Estimated by a model fitted to DFT

Pm-3m ZrIr3(111) on R-3c Fe2O3(01-12)
functional: estimated r2SCAN+rVV10
remark: this method failed a lab check: work of separation
work per unit area to separate the interface into two free surfaces: 2.4 J/m^2

film of Fe (110) on GaN (10−10)
functional: estimated r2SCAN+rVV10
remark: this method failed its lab check
reversible work per unit area to separate the interface into two free surfaces: 2.8 J/m^2

YMg (100) (Pm-3m)/CdZnTe2 (001) (P-4m2) [zincblende (100)] stack
functional: estimated r2SCAN+rVV10
remark: this method failed a lab check: work of separation
work per unit area to separate the interface into two free surfaces: 1.9 J/m^2

PtGe (001) (Pnma)/ScAl3 (100) (Pm-3m) stack
functional: estimated r2SCAN+rVV10
work per unit area to separate the interface into two free surfaces: 2.4 J/m^2

Fd-3m YRh2(100) on F-43m BN(100)
functional: estimated r2SCAN+rVV10
remark: this method failed a lab check: work of separation
work per unit area to separate the interface into two free surfaces: 3.3 J/m^2

Pbcn FeAl3Si2(001) on Pnma TiB(001)
functional: estimated r2SCAN+rVV10
work per unit area to separate the interface into two free surfaces: 4.1 J/m^2

AlTi4N3 (0001) (P6_3/mmc)/Ni (110) (Fm-3m) stack
functional: estimated r2SCAN+rVV10
work per unit area to separate the interface into two free surfaces: 5.7 J/m^2

Pm-3m TmTl(111) on P63/mmc V2AlC(0001)
functional: estimated r2SCAN+rVV10
work per unit area to separate the interface into two free surfaces: 3 J/m^2

film of Y (0001) on Ti-terminated TiB2 (0001)
functional: estimated r2SCAN+rVV10
remark: this method has passed no lab check, and failed one on pairs that react
reversible work per unit area to separate the interface into two free surfaces: 3.2 J/m^2

BaCu2Se2 (100) (Pnma)/PrOBr (001) (P4/nmm) stack
functional: estimated r2SCAN+rVV10
work per unit area to separate the interface into two free surfaces: 0.4 J/m^2

WC (10-10) (P-6m2)/VB2 (10-12) (P6/mmm) stack
functional: estimated r2SCAN+rVV10
work per unit area to separate the interface into two free surfaces: 4.1 J/m^2

ZrIr3 (111) (Pm-3m)/VN (100) (Fm-3m) stack
functional: estimated r2SCAN+rVV10
work per unit area to separate the interface into two free surfaces: 2.9 J/m^2

Pm-3n W(100) on P42/mnm TaO2(100)
functional: estimated r2SCAN+rVV10
work per unit area to separate the interface into two free surfaces: 2.7 J/m^2

RuSb2 (010) (Pnnm)/CdCl2 (0001) (R-3m) stack
functional: estimated r2SCAN+rVV10
work per unit area to separate the interface into two free surfaces: 0.3 J/m^2

TiTe2 (0001) (P-3m1)/Hf2Si (001) (I4/mcm) stack
functional: estimated r2SCAN+rVV10
work per unit area to separate the interface into two free surfaces: 2.1 J/m^2

Th2N2Te (101) (I4/mmm)/YSF (0001) (P6_3/mmc) stack
functional: estimated r2SCAN+rVV10
work per unit area to separate the interface into two free surfaces: 1.7 J/m^2

TiAl (001) (P4/mmm)/SrHfO3 (101) (Pnma) stack
functional: estimated r2SCAN+rVV10
remark: this method failed a lab check: work of separation
work per unit area to separate the interface into two free surfaces: 2.7 J/m^2

Nb21S8 (100) (I4/m)/Sr4As2O (001) (I4/mmm) stack
functional: estimated r2SCAN+rVV10
remark: this method failed a lab check: work of separation
work per unit area to separate the interface into two free surfaces: 1.1 J/m^2

NiGe (101) (Pnma)/Ti2O (10-10) (P-3m1) stack
functional: estimated r2SCAN+rVV10
work per unit area to separate the interface into two free surfaces: 4.3 J/m^2

NiMnSb (111) (F-43m)/Na3As (0001) (P6_3/mmc) stack
functional: estimated r2SCAN+rVV10
remark: this method failed a lab check: work of separation
work per unit area to separate the interface into two free surfaces: 1.1 J/m^2

film of Ba (110) on IrO2 (101)
functional: estimated r2SCAN+rVV10
remark: this method has passed no lab check, and failed one on pairs that react
reversible work per unit area to separate the interface into two free surfaces: 3.1 J/m^2

film of Be (0001) on ZnWO4 (010)
functional: estimated r2SCAN+rVV10
remark: this method failed a lab check: a work of adhesion's change between two substrates
reversible work per unit area to separate the interface into two free surfaces: 1.1 J/m^2

ScS (100) (Fm-3m)/NbN (10-11) (P-6m2) stack
functional: estimated r2SCAN+rVV10
work per unit area to separate the interface into two free surfaces: 2.7 J/m^2

CrB4 (001) (Pnnm)/Hf (0001) (P6_3/mmc) stack
functional: estimated r2SCAN+rVV10
work per unit area to separate the interface into two free surfaces: 4.6 J/m^2